Estimated by a model fitted to DFT

Q: What does estimated r2SCAN+rVV10 give for the hexagonal Ti3Se4(10-10)/cubic GaAs(110) interface (remark: this method failed a lab check: work of separation)?
A: The interface separation energy is 1.01 J m-2.

Task: estimate the estimated r2SCAN+rVV10 result for R-3m Sb(0001) on R-3m Bi3Se4(0001).
Answer: interface separation energy 0.39 J m-2

Task: estimate the estimated r2SCAN+rVV10 result for the stannite Ag2ZnSnS4(001)/cubic MnSe(100) interface.
Answer: interface separation energy 0.77 J m-2

Task: estimate the estimated r2SCAN+rVV10 result for Fm-3m Pd(100) on R-3 CaSnO3(10-14) (remark: this method failed a lab check: work of separation).
Answer: interface separation energy 1.5 J m-2

Q: What does estimated r2SCAN+rVV10 give for a film of Ba(110) on BaO(001) (remark: this method failed a lab check: a work of adhesion's change between two substrates)?
A: The work of interfacial separation per unit area is 0.55 J m-2.

Task: estimate the estimated r2SCAN+rVV10 result for a film of Au(001) on C-ended Ti3AlC(111) (remark: this method has passed no lab check, and failed one on pairs that react).
Answer: work of interfacial separation per unit area 3.01 J m-2

Task: estimate the estimated r2SCAN+rVV10 result for the cubic K2SnCl6(110)/β-YSF(0001) interface.
Answer: interface separation energy 0.47 J m-2

Q: What does estimated r2SCAN+rVV10 give for Pnma Ru2Si(010) on Pm-3m Ti3AlN(110)?
A: The interface separation energy is 5.01 J m-2.

Q: What does estimated r2SCAN+rVV10 give for the orthorhombic PtSi(011)/CdSb-type ZnAs(001) interface (remark: this method failed a lab check: work of separation)?
A: The interface separation energy is 1.61 J m-2.

Task: estimate the estimated r2SCAN+rVV10 result for the half-Heusler YPtSb(110)/trigonal SiO2(01-11) interface.
Answer: interface separation energy 1.89 J m-2

Task: estimate the estimated r2SCAN+rVV10 result for a film of Ce(001) on SnO2(101) (remark: this method failed a lab check: a work of adhesion's change between two substrates).
Answer: work of interfacial separation per unit area 6.24 J m-2

Task: estimate the estimated r2SCAN+rVV10 result for the cubic Mg2Sn(110)/hexagonal BeO(11-20) interface.
Answer: interface separation energy 0.36 J m-2

Q: What does estimated r2SCAN+rVV10 give for Fm-3m Au(100) on Pm-3m PaIr3(100)?
A: The interface separation energy is 3.59 J m-2.

Task: estimate the estimated r2SCAN+rVV10 result for the body-centered tetragonal In(110)/cubic K2PtCl6(111) interface (remark: this method failed a lab check: work of separation).
Answer: interface separation energy 0.38 J m-2

Q: What does estimated r2SCAN+rVV10 give for P21/c TlAsS2(001) on P-43m Cu3TaTe4(100)?
A: The interface separation energy is 0.65 J m-2.

Q: What does estimated r2SCAN+rVV10 give for P6/mmm TaB2(10-11) on Fm-3m Mg2Sn(111) (remark: this method failed a lab check: work of separation)?
A: The interface separation energy is 1.31 J m-2.